tetragonal CrIn₂Cu₆Sn₂Au₅ (space group P4̄2m, #111) by ML-r2SCAN => ħω_p 5.28 eV
Cu2ZnSiTe4 (space group Pmn21), neutral Te vacancy, Te-rich by ML-HSE06 => defect formation enthalpy ΔHf 2.50 eV
trigonal AgAlSnF₆ (space group P3̄1c, #163) by ML-r²SCAN+U => conduction-band effective mass 0.79 m_0
Lu₃Si₅/InGaP₂(110) by ML-r2SCAN => areal energy density of the interface -0.09 J m-2
amorphous Mo80H13Bi7 at 1.800 g/cm³ by ML-r²SCAN+rVV10 (remark: a learned potential made the glass) => modulus of elasticity in tension 130 GPa
KBaAcMo3O12 (space group C2), (11-1) surface by ML-r2SCAN => surface energy per unit area 0.47 J m-2
AlP₀.₄₃₇₅Sb₀.₅₆₂₅/AlSb interface on a (110) InP substrate by ML-HSE06 + SOC (remark: this method failed a lab check) => conduction-band edge of the second layer above that of the first layer -0.02 eV
rhombohedral H₃₀C₁₇Br₂N₁₇O₂ (space group R3̄m, #166) by ML-HSE06 (remark: without LO-TO splitting) => highest Γ-point phonon frequency 3630 cm⁻¹
orthorhombic Ti₅MnCo₆ (space group Immm, #71), Co and Mn on each other's sites, charge: 0 by ML-r2SCAN => formation energy of a pair of neighbouring anti-site defects 0.25 eV
a-Si₁₅.₄Sn₁₃.₄In₅.₅O₆₅.₈ by ML-r²SCAN+rVV10 (remark: a learned potential made the glass) => modulus of elasticity in tension 86 GPa
amorphous Al₂O₃ with a largely disordered LuZr metal gate, interfacial oxygen 7 nm⁻² by ML-r2SCAN (remark: a learned potential made the glass) => ideal work of separation with unrelaxed surfaces 3.23 J m-2
La₀.₅Y₀.₅Al₀.₂₅Sc₀.₇₅O₃/K₀.₅Ag₀.₅NbO₃ interface on a (001) BiYO₃ substrate by an ML model of a dielectric-dependent hybrid + SOC (remark: this method failed a lab check) => conduction-band edge of the second layer above that of the first layer -3.06 eV
La0.5Y0.5LuO3/LaScO3 on SrSnO3(001) by an ML model of a dielectric-dependent hybrid + SOC (remark: this method failed a lab check) => valence-band edge of the first layer above that of the second layer 0.46 eV
a-Si₁₇.₇Ta₁₃.₄O₆₈.₉ by ML-r2SCAN (remark: a learned potential made the glass) => estimated Eg (with band tails) 4.04 eV
Ru(0001)/ML GaTe junction by ML-r²SCAN+rVV10 => work of separation without relaxation 1.37 J m-2
Al2CrCl8 (space group Pca21) by ML-r²SCAN+U => conduction-band effective mass 28 m_0